Surrogate-model predictions

Within ML-predicted r2SCAN+rVV10, the YSi<sub>2</sub>(10-10) (P6/mmm)/Ta<sub>3</sub>AlC<sub>2</sub>(0001) (P6<sub>3</sub>/mmc) interface is found to have an ideal work of separation (W<sub>sep</sub>) of 3.81 J/m².
Within ML-predicted r2SCAN+rVV10, the ZrB<sub>12</sub>(100) (Fm-3m)/LuS(100) (Fm-3m) interface is found to have an ideal work of separation (W<sub>sep</sub>) of 2.64 J/m².
Within ML-predicted r2SCAN+rVV10, the TaB(010) (Cmcm)/RuO<sub>2</sub>(110) (P4<sub>2</sub>/mnm) interface is found to have an ideal work of separation (W<sub>sep</sub>) of 5.17 J/m².
the PtSi(011) (Pnma)/SrTl(100) (Pm-3m) interface was studied in ML-predicted r2SCAN+rVV10, where its ideal work of separation (W<sub>sep</sub>) equals 2.1 J/m².
Within ML-predicted r2SCAN+rVV10, the V(100) (Im-3m)/MgAl<sub>2</sub>C<sub>2</sub>(0001) (P-3m1) interface (remark: this method failed a lab check: work of separation) is found to have an ideal work of separation (W<sub>sep</sub>) of 2.81 J/m².
I4/mmm TiGa3(112) on C2/m Y2Si2O7(110) was studied in ML-predicted r2SCAN+rVV10 (remark: this method failed a lab check: work of separation), where its ideal work of separation (W<sub>sep</sub>) equals 0.92 J/m².
Within ML-predicted r2SCAN+rVV10, La(001)/MnP-structured PdSi(111) (remark: this method has passed no lab check, and failed one on pairs that react) is found to have a separation work of 2.9 J/m².
Within ML-predicted r2SCAN+rVV10, I4/mcm TiSb2(110) on I4/mmm KAgO(101) (remark: this method failed a lab check: work of separation) is found to have an ideal work of separation (W<sub>sep</sub>) of 0.93 J/m².
Within ML-predicted r2SCAN+rVV10, the TiTe<sub>2</sub>(0001) (P-3m1)/Ag(111) (Fm-3m) interface is found to have an ideal work of separation (W<sub>sep</sub>) of 1 J/m².
Within ML-predicted r2SCAN+rVV10, the RbLuSe<sub>2</sub>(0001) (R-3m)/Li<sub>2</sub>Se(111) (Fm-3m) interface is found to have an ideal work of separation (W<sub>sep</sub>) of 0.32 J/m².
Within ML-predicted r2SCAN+rVV10, the Pt(111) (Fm-3m)/GaP(111)B (F-43m) interface (remark: this method failed a lab check: work of separation) is found to have an ideal work of separation (W<sub>sep</sub>) of 3.1 J/m².
Fm-3m SrS(100) on P6222 CrSi2(10-10) was studied in ML-predicted r2SCAN+rVV10, where its ideal work of separation (W<sub>sep</sub>) equals 1.37 J/m².